amorphous As54S39Se7 by an ML model of a learned potential => mass per unit volume 3.47 g/cc
Ta9Cu2TePbS3 (space group Cmc2_1, No. 36), (310)-oriented surface by ML-r²SCAN => vacuum work function 3.96 eV
sodium nitrate (space group R3c, No. 161), H interstitial by ML-DD-RSH-CAM (remark: further charges may be stable) => E(0/+) - E_VBM 4.69 eV
MgF2(100) covered by CuZn(110) by ML-r²SCAN+rVV10 with HSE06 band edges => Schottky barrier to the conduction band 2.70 eV